Estimates, from a fitted model

Columns: ML-estimated fundamental gap [eV]; ML-estimated hardness H [GPa]; ML-estimated thermal conductivity [W/(m K)]
Ba0.2Sr0.8BiSeS | 0.9 1.4 0.60
GaBiS3 | 1.8 1.8 0.99
CaSi4Rh2S6 | 1.5 5.7 2.72
Rb2NaInAs2 | 0.9 1.8 0.89
Al2Ag2SnS6 | 2.4 2.3 0.72
RbYbMnS3 | 1.9 2.0 1.49
Sm1.5Ce0.5Te3 | 0.54 2.0 0.70
GaGe0.95P0.05Te | 1.1 2.4 6.7